Ca$_2$Sn$_3$O$_8$ (I$\bar{4}$2m, #121) by ML-r2SCAN -> incompressibility 114 GPa
NbRu$_2$ (I4/mmm, #139) by ML-r2SCAN -> incompressibility 261 GPa
amorphous Si$_{0.66}$Al$_{0.24}$Ba$_{0.1}$O$_{1.02}$N$_{0.5}$ by ML-r2SCAN+rVV10 (remark: a learned potential made the glass) -> material density 3.11 g/cm³
CaSnSe (P4/nmm, #129) by ML-r2SCAN+rVV10 -> predicted band gap E$_g$ 0.00 eV
non-crystalline Si-La-O-N (cation ratio Si:La = 64:36, N/(N+O) = 0.23) by ML-r2SCAN (remark: a learned potential made the glass) -> energy of formation per atom -2.77 eV atom⁻¹
CeIrSn (Pnma, #62) by ML-r2SCAN -> unscreened plasma frequency 1.91 eV
Lu$_2$N$_2$Te (C2/m, #12) by ML-HSE06 -> formation energy -1.39 eV atom⁻¹
YAgSe2 (P212121), Sr on Ag's site by ML-r2SCAN with HSE06 band edges (remark: further charges may be stable) -> (+1/0) charge transition level above the VBM 2.00 eV
La$_4$PtTe$_2$Se (P2/m, #10) by ML-r2SCAN+rVV10 -> predicted band gap E$_g$ 0.00 eV
InGaN2 (I-42d), interstitial H by ML-HSE06 (remark: further charges may be stable) -> (+1/0) charge transition level above the VBM 1.50 eV
SrMoKF$_7$ (C2/c, #15), neutral strontium monovacancy ($\mathrm{V_{Sr}}$), Sr-rich regime by ML-r2SCAN -> formation enthalpy 9.26 eV
Sc$_6$TiCo$_6$Ag$_{14}$Au (P4/nmm, #129) by ML-r2SCAN -> unscreened plasma frequency 3.14 eV
RuAl(110) on a Lu$_2$SiO$_5$(11$\bar{1}$) substrate by ML-r2SCAN+rVV10 with HSE06 band edges (remark: this method failed a lab check) -> E$_c$ − E$_F$ at the interface 2.55 eV
amorphous SiO$_2$-B$_2$O$_3$-Na$_2$O-Al$_2$O$_3$ (molar ratio 50.7:20.9:17.9:10.4) by ML-r2SCAN+rVV10 (remark: a learned potential made the glass) -> ΔE$_{form}$ -2.77 eV atom⁻¹
Ti$_6$Cd$_4$Pt$_8$N$_3$ (P2$_1$/c, #14) by ML-r2SCAN -> unscreened plasma frequency 2.44 eV
Cs$_2$CdNiCl$_6$ (P$\bar{3}$m1, #164) by ML-r2SCAN+U+rVV10 -> predicted band gap E$_g$ 3.43 eV